Estimates only: a machine-learned model predicted what each named method would give, and no value below is a calculation or measurement. Some random noise has been added.

The association energy (energy released on pairing, with all species neutral) obtained with ML-HSE06 for a single Ni atom replacing In and C at a site normally held by In in adjacent positions in the InGaAs2 lattice is 0.22 eV.
We consider zircon-type HfSiO4(101) covered first with a sheet density of 8.0e14 S atoms per cm² and then with Cu(111) (remark: not checked against measurements), for which the ML-r2SCAN relaxed film-substrate work of separation is 0.35 J/m2.
Within ML-r2SCAN, the interfacial work of separation (both surfaces relaxed, impurity retained by the one that binds it more strongly) for the Ag(111)/W5Si3-type Mo5Si3(101) stack with 2.9 S atoms per square nanometre between the layers (remark: not checked against measurements) comes to 1.0 J/m².
Modelling the CoAl(110)-on-Mo-ended A15-type Mo3Si(001) interface carrying N impurities at 8.4e14 cm⁻² (remark: this method has passed no lab check, and failed one on pairs that react) with ML-r2SCAN+rVV10, one finds that the relaxed work of separation is 2.8 J/m2.
Using ML-r2SCAN+rVV10, we find that the separation energy per unit area (after relaxation, impurity kept on the side that minimizes the energy) for Al2O3(0001) (corundum structure) coated with In(101), with 8.9 atoms of S per square nanometre at the boundary (remark: this method failed a lab check: a work of adhesion's change between two substrates) is 0.9 J/m².
Note on an interface holding H at a dose of 1.3e15 cm^-2 between Co(0001) and Ta-ended tungsten carbide-type TaN(10-11) (remark: this method has passed no lab check, and failed one on pairs that react): work of separation after relaxation with ML-r2SCAN+rVV10 is about 2.95 J/m².
Modelling S at a site normally held by Si at the Si(001) face beneath a layer of Zr5Ge3 (Mn5Si3 type) (remark: an idealized interface) with ML-r2SCAN, one finds that the interfacial segregation energy (energy at the preferred interface site, taking the semiconductor interior as zero) is -3.24 eV.
The ML-r2SCAN value of the work of separation for Al(111) bonded to HfSi2(101) (C49 structure) with 10.7 O atoms per square nanometre in between (remark: not checked against measurements) is 0.30 J/m2.
In the ML-HSE06 description of Mn on the Ge sublattice and a single C atom replacing Ge on neighbouring sites in Ge (remark: all defects neutral), the defect-defect binding energy is 0.9 eV.
The work of separation for rhombohedral perovskite-type LaAlO3(10-14) coated with Ru(0001), with 8.2 atoms/nm² of Al at the boundary (remark: not checked against measurements), according to ML-r2SCAN, is 1.48 J/m2.
Method: ML-HSE06; property: binding energy (energy released when two neutral defects form a neutral pair); structure: the 1NN complex of one Fe atom in an interstitial position with the Cu-on-Ge substitution in SiGe; value: 1.8 eV.
Here the segregation energy (negative when the best interface site is more stable than a site inside the semiconductor) for an interface between ZrCu5 and Si(111) containing Se on the Si sublattice (remark: an idealized interface) is given by ML-r2SCAN as -2.0 eV.
The ML-HSE06 result for the binding energy (cost of moving the two defects far apart, all species neutral) of a complex of the La-on-Si substitution and one Co atom in an interstitial position at nearest-neighbour separation in SiGe (F-43m) is 1.6 eV.
Within ML-r2SCAN, the dopant segregation energy for a single Cr interstitial at the AuCu3/Si(001) interface (remark: an idealized interface) comes to -0.8 eV.
Q: What is the ML-r2SCAN segregation energy (dopant energy at the best interface site minus that inside the semiconductor) for the Na interstitial sitting between the amorphous HfO1.22N0.52 film and the SiGe(001) surface (remark: an idealized interface; a learned potential made the glass)? A: about -3.09 eV.
When interstitial Au and the Al interstitial in adjacent positions in the SiGe (F-43m) lattice is treated with ML-HSE06, the pair binding strength (energy by which the neutral pair lies below its separate neutral constituents) is 1.6 eV.
